Learned estimates of DFT results for possibly hypothetical materials (not simulated directly):

Calculations on melt-quenched amorphous Si0.6Hf0.3Zr0.1O2 with ML-r2SCAN+rVV10 (remark: a learned potential made the glass) yield a density (d) of 4.4 g/cm3. Calculations on melt-quenched amorphous In0.14Sb0.45Te0.24Se0.17 with ML-r2SCAN+rVV10 (remark: a learned potential made the glass) yield a density (d) of 5.9 g/cm3. Calculations on copper-zirconium-nickel-tantalum metallic glass (46 at.% Cu, 27 at.% Zr, 14 at.% Ni and 13 at.% Ta) with ML-DFT-r2SCAN (remark: a learned potential made the glass) yield a density (d) of 9.3 g/cm3. With ML-r2SCAN+rVV10, we obtain for amorphous Si60Nb40 oxynitride with 58% N (remark: a learned potential made the glass) a density (d) of 3.9 g/cm3. Calculations on melt-quenched amorphous Si0.48Ta0.3Hf0.22O2.15 with ML-r2SCAN+rVV10 (remark: a learned potential made the glass) yield a density (d) of 5.2 g/cm3. With ML-r2SCAN+rVV10, we obtain for melt-quenched amorphous Zr0.42Ge0.25As0.1Sb0.23 (remark: a learned potential made the glass) a density (d) of 6.4 g/cm3. With ML-DFT-r2SCAN, we obtain for a-Fe0.48Ti0.22B0.19C0.11 (remark: a learned potential made the glass) a density (d) of 6.3 g/cm3. Calculations on a-Co0.39Ta0.28Ni0.18Fe0.15 with ML-DFT-r2SCAN (remark: a learned potential made the glass) yield a density (d) of 12.0 g/cm3. With ML-r2SCAN+rVV10, we obtain for melt-quenched amorphous Si0.23As0.48Sb0.29 (remark: a learned potential made the glass) a density (d) of 4.9 g/cm3. With ML-r2SCAN+rVV10, we obtain for amorphous Si58B30Sr8Ge4 oxide (remark: a learned potential made the glass) a density (d) of 2.4 g/cm3. Calculations on amorphous Ti49Ta41Ga10 oxide with ML-r2SCAN+rVV10 (remark: a learned potential made the glass) yield a density (d) of 5.8 g/cm3. Calculations on melt-quenched amorphous Ag0.13Ge0.13Te0.74 with ML-r2SCAN+rVV10 (remark: a learned potential made the glass) yield a density (d) of 6.1 g/cm3. With ML-r2SCAN+rVV10, we obtain for amorphous Si87Ca13 oxynitride with 21% N (remark: a learned potential made the glass) a density (d) of 2.5 g/cm3. Calculations on melt-quenched amorphous Al0.53Ta0.47O1.97 with ML-r2SCAN+rVV10 (remark: a learned potential made the glass) yield a density (d) of 5.9 g/cm3. With ML-r2SCAN+rVV10, we obtain for amorphous Ge47Se40Hf13 (remark: a learned potential made the glass) a density (d) of 5.9 g/cm3. With ML-r2SCAN+rVV10, we obtain for melt-quenched amorphous Hf0.49La0.43Ta0.08O1.82 (remark: a learned potential made the glass) a density (d) of 7.9 g/cm3. Calculations on amorphous Si20Ge19Sb11Se50 with ML-r2SCAN+rVV10 (remark: a learned potential made the glass) yield a density (d) of 4.1 g/cm3. Calculations on amorphous C78Ga22 oxide with ML-r2SCAN+rVV10 (remark: a learned potential made the glass) yield a density (d) of 3.0 g/cm3. With ML-DFT-r2SCAN, we obtain for a-Mo0.6W0.27Ni0.13 (remark: a learned potential made the glass) a density (d) of 12.5 g/cm3. Calculations on melt-quenched amorphous hafnium silicon zirconium oxynitride (Si/(Hf+Si+Zr) = 0.41, Zr/(Hf+Si+Zr) = 0.09, N/(N+O) = 0.39) with ML-r2SCAN+rVV10 (remark: a learned potential made the glass) yield a density (d) of 6.8 g/cm3. With ML-r2SCAN+rVV10, we obtain for melt-quenched amorphous Mg0.5Zr0.31La0.19O1.41 (remark: a learned potential made the glass) a density (d) of 4.7 g/cm3. With ML-r2SCAN+rVV10, we obtain for melt-quenched amorphous W0.61Si0.32Ge0.07O2.61 (remark: a learned potential made the glass) a density (d) of 4.5 g/cm3. With ML-DFT-r2SCAN, we obtain for amorphous Hf60Co40 (remark: a learned potential made the glass) a density (d) of 12.9 g/cm3. Calculations on melt-quenched amorphous Si0.59Ti0.38Sr0.03O1.97 with ML-r2SCAN+rVV10 (remark: a learned potential made the glass) yield a density (d) of 2.8 g/cm3.